Estimates, from a fitted model

Columns: ML-estimated enthalpy of formation ΔH_f [eV/atom]; ML-estimated thermal conductivity [W/m·K]; ML-estimated Debye temperature [K]; ML-estimated indentation hardness [HV]
Cs2NaPrCl6 | -2.5 0.66 183 75
Ho₂MoS₆ | -1.5 2.25 264 290
IrBr₂O | -0.50 2.75 154 260
BiS₀.₃Se₀.₇I | -0.37 0.58 130 77
CuO₃ | -0.17 8.4 329 400
Ir₀.₁₃₄Pt₀.₅₃₆O₂ | -0.36 9.2 290 752
Co3Os (space group P63/mmc) | 0.05 35.4 422 420
RbCl3 | -1.2 0.69 149 46
K₂CdCl₄ | -1.9 1.17 197 35
Na2RuCl6 | -1.4 1.21 186 100
Cu₃O₄ | -0.58 6.7 400 573
Rb₀.₁Ni₀.₉O (space group Fm-3m) | -1.3 9.5 515 728
FeAl₁₃ | -0.11 38.5 512 350
Dy₂Ti₄O₁₁ | -3.5 2.31 527 900
SrSb₆ | -0.31 5.6 172 140
Sb₅Pd₂ | -0.32 12.3 221 420
Cu₃Ru | 0.15 33.6 341 280
PrBe13 | -0.15 43.2 890 1300
NbAl₀.₅Cu₁.₅ | -0.22 16.0 391 1100
Zn₂S₈Se₃ | -0.27 1.54 207 140
SSb | -0.27 1.44 202 100
GeSb₂S₄ | -0.31 1.04 223 120
La5Bi3 | -1.0 2.39 173 210
CeSn | -0.8 5.2 210 220
SeF4 | -1.7 1.28 184 110
RbKBr₂ (space group Cmcm) | -2.0 1.87 148 9
BaGa₂O₄ | -2.6 3.67 356 605
K6S10O33 | -1.7 1.79 276 130
Be3As2 | -0.28 16.2 495 616
La₀.₈₅Ca₀.₁₅H₀.₉₂I₂ | -1.5 1.54 162 150
Ta0.9Nb0.1C0.94 | -0.74 46.1 606 1900
Sc₂Ti | -0.08 13.7 364 130